Properties predicted by machine learning (not first-principles results)

We ran ML-RPBE on a (10-14)-oriented surface of Sc18Mn3As15Rh4Se8 [R-3m] and found that its *CO adsorption energy ΔE from RPBE is -1.35 eV.
When Lu6Os6Ga16Ge [Fm-3m] is calculated with ML-r2SCAN meta-GGA, the shear modulus is 66 GPa.
We ran ML-r2SCAN meta-GGA on non-crystalline In24.7Zn5.8Ge5.8W2.3O61.4 (remark: a learned potential made the glass) and found that its static dielectric constant is 15.2.
We ran ML-r2SCAN with HSE06 band edges on N on Sr's site in SrCuScSe3 [P21/m] (in the growth that favours it most) (remark: further charges may be stable) and found that its defect formation enthalpy with the Fermi energy at midgap is 2.80 eV.
When a (11-26)-oriented surface of Ti4Mo3Ni [R-3m] is calculated with ML-r2SCAN meta-GGA, the surface energy per unit area is 2.52 J m⁻².
When non-crystalline Si36.4Zr3.6O19.8N40.2 is calculated with ML-r2SCAN meta-GGA (remark: a learned potential made the glass), the static dielectric constant is 8.4.
When amorphous Ta64Ge19Sb17 oxide is calculated with ML-r2SCAN+rVV10 (remark: a learned potential made the glass), the tensile modulus is 86 GPa.
When C13H12ClNO [P21] is calculated with ML-r2SCAN meta-GGA, the Tr(κL)/3 of the isotopically pure material at 300 K (BTE, r2SCAN functional) is 1.41 W m-1 K-1.